AlGe<sub>2</sub>P [R3m] | ML-HSE06 hybrid DFT | predicted band gap: 1.10 eV
LiPtF<sub>5</sub> [C2/c] | ML-HSE06 hybrid DFT | predicted band gap: 3.21 eV